Provenance: each value below was estimated by a machine-learned model emulating the named method, and none was calculated or measured. Some random noise has been added.

Here the relaxed work of separation (cost per unit area of detaching the film, with the impurity on the more favourable face) for Al (111) bonded to Si₃N₄ (101̄0) (β-silicon nitride structure) with 10.2 F atoms per square nanometre in between (remark: this method failed its lab check) is given by surrogate r²SCAN+rVV10 as 2.4 J/m².
The surrogate r²SCAN+rVV10 number for the relaxed separation work (lower of the values for leaving the impurity on the film or on the substrate) of the Ti (0001)-on-HfC (001) (rock salt type) interface carrying S impurities at 9.3e14 cm⁻² (remark: this method has passed no lab check, and failed one on pairs that react) is 0.9 J/m².
The interfacial work of separation (both surfaces relaxed, impurity retained by the one that binds it more strongly) that surrogate DFT (r2SCAN) assigns to an interface holding Al impurities at 1.2e15 cm⁻² between Nb (110) and V₂C (111) (ζ-Fe2N type) (remark: not checked against measurements) is 3.3 J/m².
Surrogate DFT (r2SCAN) puts the relaxed interfacial work of separation for In (101) deposited over 4.3e14 S atoms per square centimetre on MoB₂ (101̄4) (rhombohedral MoB₂ type) (remark: not checked against measurements) at 0.76 J/m².
When Bi (0001) on Mo-terminated MoB₂ (0001) (rhombohedral MoB₂ type) with 5.6e14 atoms/cm² of F trapped beneath the film (remark: this method has passed no lab check, and failed one on pairs that react) is treated with surrogate r²SCAN+rVV10, the separation energy per unit area (after relaxation, impurity kept on the side that minimizes the energy) is 0.9 J/m².
If surrogate r²SCAN+rVV10 is used for the Au (001)/MgGa₂O₄ (001) (spinel type) junction incorporating a sheet density of 1.2e15 B atoms per cm² (remark: this method failed a lab check: a work of adhesion's change between two substrates), the resulting relaxed adhesion energy (work per area to split the interface, minimized over which surface keeps the impurity) is 0.99 J/m².
If you need the relaxed adhesion energy (work per area to split the interface, minimized over which surface keeps the impurity) for the TiAl (101)/BeAl₂O₄ (101) (olivine type) interface after the addition of an amount of O equivalent to 0.44 ML (remark: not checked against measurements), surrogate DFT (r2SCAN) gives 1.49 J/m².
The surrogate DFT (r2SCAN) functional places the relaxed interfacial work of separation for Li₂O (111) (antifluorite type) covered first with H at an areal density of 4.8 nm^-2 and then with Al (111) (remark: not checked against measurements) at about 0.4 J/m².
This section concerns NiAl (110) on MoSi₂ (001) (molybdenum disilicide type) with N at an areal density of 4.9 nm^-2 trapped beneath the film (remark: this method has passed no lab check, and failed one on pairs that react), whose work of separation (relaxed, with the impurity staying on whichever surface gives the lower energy) in surrogate r²SCAN+rVV10 is 2.8 J/m².
With the surrogate r²SCAN+rVV10 functional, the work of separation after relaxation for ZrO₂ (1̄11) (baddeleyite structure) covered first with F impurities at 9.0e14 cm⁻² and then with Pb (111) (remark: this method failed a lab check: a work of adhesion's change between two substrates) works out to about 1.2 J/m².
We consider a film of Sr (111) on W₂B (101) (CuAl2 type) with B at a dose of 9.0e14 cm^-2 at the interface (remark: this method has passed no lab check, and failed one on pairs that react), for which the surrogate r²SCAN+rVV10 work of separation (relaxed, with the impurity staying on whichever surface gives the lower energy) is about 3.1 J/m².
We consider a film of Pd (111) on SrSnO₃ (001) (orthorhombic perovskite type) with 11.9 B atoms per square nanometre at the interface (remark: not checked against measurements), for which the surrogate DFT (r2SCAN) work of separation (relaxed, with the impurity staying on whichever surface gives the lower energy) is 2.05 J/m².
